To the reader: each result here is what a machine-learned model estimates the named functional would give, not a calculation or measurement. Some random noise has been added.

Next is the centre in zircon, ZrSiO4 resulting from the capture of the Cl_i defect by an empty Si lattice site (remark: all defects neutral), where ML-HSE06 puts the defect-pair binding energy at about 8.4 eV.
With the ML-HSE06 functional, the pair stabilization energy (energy saved by combining two neutral defects into a neutral complex) for C at a site normally held by Hf in the first coordination shell of Mg substituting for Hf in HfSiO4 (I41/amd) works out to 1.86 eV.
Within ML-HSE06, the binding energy (neutral pair relative to its separate neutral parts, positive if bound) for a pair of adjacent defects in anatase TiO2 comprising a vacancy left by a missing Ti atom and the Sr_Ti substitutional defect comes to 0.6 eV.
For TiO2 (P42/mnm) containing one Hf atom in place of a host Ti atom and a single Ti vacancy as nearest neighbours, the ML-HSE06 pair dissociation energy (energy needed to split the neutral pair into isolated neutral defects) is 0.02 eV.
For the nearest-neighbour configuration of one Ni atom in an interstitial position and one C atom in place of a host O atom in β-Ga2O3 (remark: all defects neutral), we find the ML-HSE06 defect-defect binding energy to be about 2.6 eV.
For rhombohedral LaAlO3 containing a single H atom replacing O and the La vacancy as nearest neighbours, the binding energy (energy released when two neutral defects form a neutral pair) expected from ML-HSE06 is 1.41 eV.
For a system consisting of a defect pair in ZrO2 with Bi occupying one O site next to one Sn atom in place of a host Zr atom (remark: all defects neutral), the ML-HSE06 pairwise binding energy is 0.9 eV.
ML-HSE06 puts the defect-pair binding energy (all species neutral, positive for attraction) for the Mg-on-Si substitution immediately neighbouring Li at an interstitial site in 3C-SiC at 2.7 eV.
With exchange and correlation described by ML-HSE06, the pair stabilization energy (energy saved by combining two neutral defects into a neutral complex) for one Be atom in place of a host C atom and an extra Zn atom between lattice sites side by side in diamond is 8.82 eV.
